Predictions of a model fitted to DFT for known or invented materials (not first-principles results)

When fcc Au(110)/tetragonal CuInS<sub>2</sub>(110) is calculated with ML-r²SCAN+rVV10 with HSE06 band edges (remark: this method failed a lab check), the hole barrier is 0.8 eV.
We ran ML-r2SCAN meta-GGA on CaNiSi<sub>3</sub> (I4mm, #107) and found that its reflectance (650 nm) is 50 %.
We ran ML-r²SCAN shifted to the HSE06 gap on Ac<sub>3</sub>NbO<sub>4</sub>S<sub>3</sub> (Pna2<sub>1</sub>, #33) and found that its refractive index at 589 nm is 2.4.
We ran ML-r2SCAN meta-GGA on MgAuZn<sub>11</sub> (C2/m, #12) and found that its elastic constant (C66) is 29 GPa.
We ran ML-r²SCAN+rVV10 on Ge<sub>16</sub>Te<sub>3</sub> (R-3m, #166) and found that its sunlight absorbed by an opaque piece is 53 %.
When Tl<sub>4</sub>CdSe<sub>3</sub> (P3<sub>1</sub>12, #151) is calculated with ML-r²SCAN + spin-orbit coupling, the valence spin splitting coefficient α is 0.325 eV Å.
We ran ML-r2SCAN meta-GGA on Ba<sub>2</sub>AuZn<sub>3</sub>Ag<sub>4</sub> (R3m, #160) and found that its interband ε2 (1.25 eV) is 26.
When Si<sub>3</sub>MgInTe<sub>7</sub> (P6<sub>3</sub>, #173) is calculated with ML-r²SCAN+rVV10, the hole density of states mass is 3.5 m_e.
We ran ML-r2SCAN meta-GGA on La<sub>3</sub>Ga<sub>2</sub> (Imm2, #44) and found that its sunlight absorbed by an opaque piece is 39 %.
We ran ML-r2SCAN meta-GGA on SnGeC (C2/m, #12) and found that its resistivity times mean free path is 76 ×10⁻¹⁶ Ω m².
We ran ML-r2SCAN meta-GGA on IrGe (Pnma) and found that its magnetisation is 0.02 T.
When AlGeSe (P2<sub>1</sub>3, #198) is calculated with ML-HSE06 hybrid DFT, the electronic polarisability is 12 Å³ per formula unit.
We ran ML-r2SCAN meta-GGA on Sr5Mn3O12 (P-62m) and found that its volume is 14 Å³ per atom.
We ran ML-HSE06 hybrid DFT on BaSnS<sub>2</sub> (C2/m, #12) and found that its predicted least direct gap is 1.7 eV.
When the cubic In<sub>2</sub>O<sub>3</sub>(100)/orthorhombic Hf<sub>3</sub>AlN(001) interface is calculated with ML-r²SCAN+rVV10, the shortest distance across is 1.9 Å.
We ran ML-r2SCAN meta-GGA on Ba4Ra2In6Sn6P3 (Cm) and found that its wavelength (dip in reflectance) is 573 nm.